Crystal; Space group; Method; Predicted bandgap [eV]
RhInSn; I4/mmm; ML-DFT (r2SCAN); 0.0
Sn2Ta2O7; C2/c; ML-DFT (r2SCAN); 2.3
magnesium zirconium niobium nitride (MgZrNbN3); #63; ML-DFT-PBEsol; 0.0
francium cobalt chloride (Fr2CoCl4); #62; ML-r²SCAN+U+rVV10; 3.6